These notes report only estimates from a machine-learned model of what the named methods would give, not calculations or measurements. Some random noise has been added.

Based on estimated HSE06, the pair binding energy (neutral charge states, negative if unbound) for the nearest-neighbour configuration of the N interstitial and the Se_Si substitutional defect in SiGe (F-43m) is estimated at about 1.2 eV.
The estimated HSE06 number for the binding energy (neutral pair relative to its separate neutral parts, positive if bound) of O at an interstitial site immediately neighbouring an interstitial Pd atom in SiGe, ordered as zinc blende (the real alloy is random) is about 0.4 eV.
In this work, the interstitial detachment energy (cost of moving the added interstitial far from the cluster, all species neutral) for a single Se3V defect in germanium after capturing Ag at an interstitial site at the estimated HSE06 level is about 2.5 eV.
We consider W on a host lattice site and Ti substituting for Ge on neighbouring sites in germanium, for which the estimated HSE06 binding energy (energy released when two neutral defects form a neutral pair) is 1.3 eV.
With exchange and correlation described by estimated HSE06, the binding energy (drop in energy from two distant neutral defects to one neutral pair) for the Cd_Ge substitutional defect as a nearest neighbour of F at a site normally held by Ge in germanium is about 1.95 eV.
In estimated HSE06, the pair binding energy (energy of the isolated neutral defects minus that of the neutral pair) associated with silicon containing substitutional Hf and interstitial Ti as nearest neighbours is about 1.4 eV.
Our estimated HSE06 estimate of the cumulative binding energy for a vacancy whose nearest neighbours include one B and two Sn in Ge (Fd-3m) (remark: all defects neutral) is 1.0 eV.
The table lists the estimated HSE06 interstitial binding energy (relative to the existing neutral cluster and a distant neutral interstitial, positive if bound) for one Na atom in an interstitial position held at the dopant-decorated vacancy As3V in germanium as 2.1 eV.
The complex binding energy (sum of the two neutral formation energies minus that of the neutral pair) that estimated HSE06 assigns to SiGe, ordered as zinc blende (the real alloy is random) containing one Fe atom in an interstitial position and the In_Si substitutional defect as nearest neighbours is about 1.22 eV.
We report the estimated HSE06 pair binding energy (energy of the isolated neutral defects minus that of the neutral pair) for substitutional N on the Ge site next to O on the Ge sublattice in SiGe as about 1.07 eV.
Checked the estimated HSE06 neutral-interstitial binding energy for the dopant-decorated vacancy Te4V in Ge (Fd-3m) with an interstitial Mn atom attached and got 1.0 eV.
Estimated HSE06 predicts the binding energy (energy released when two neutral defects form a neutral pair) for germanium with Sn occupying one Ge site sitting right next to the Ag interstitial to be 0.52 eV.
At the estimated HSE06 level, the neutral-state binding energy for O occupying one Ge site and substitutional Hf on the Ge site on neighbouring sites in Ge (Fd-3m) is 3.5 eV.
This section concerns an interstitial W atom in the first coordination shell of In at a site normally held by Ge in SiGe, ordered as zinc blende (the real alloy is random), whose association energy (energy released on pairing, with all species neutral) in estimated HSE06 is 1.05 eV.
